Within ML-r2SCAN and r2SCAN+rVV10, AlInMgS4 in Pnma, No. 62 is found to have a total (electronic + ionic) dielectric constant of 10.

Ba4AlInAs2S10 in P21 was studied in ML-r2SCAN and r2SCAN+rVV10, where its total (electronic + ionic) dielectric constant equals 12.